# Estimates from a network trained on simulations

We ran ML-DFT (r2SCAN) on tetragonal Be2CeGe2(001) surface in No. 139 and found that its vacuum work function is 2.5 eV.
We ran ML-DFT (r2SCAN) on rhombohedral USb6In4 in No. 166 and found that its plasma frequency is 1.6 eV.
We ran ML-r²SCAN+rVV10 on Ta2O5(110) covered by Ir(001) (remark: this method failed a lab check) and found that its ideal work of separation (W_sep) is 1.5 J/m².
When BaCa2AgF8 in P-1 is calculated with ML-DFT (r2SCAN), the enthalpy of formation is -3.4 eV per atom.
When amorphous Si80Ti20 oxynitride with 36% N is calculated with ML-DFT (r2SCAN) (remark: a learned potential made the glass), the E_form is -2.2 eV per atom.
When a-Al0.9Hf0.1O1.55 deposited on SiGe is calculated with ML-r²SCAN with hybrid band edges (remark: a learned potential made the glass; this method failed a lab check), the conduction-band offset (insulator minus the semiconductor) is 2.1 eV.
When orthorhombic Mo2ThO6(101) surface in No. 62 is calculated with ML-r²SCAN+U, the surface energy is 1.3 J/m².
We ran ML-r²SCAN+U on CaCrTi(PO4)3 in Cc and found that its hole effective mass m_h* is 8 m₀.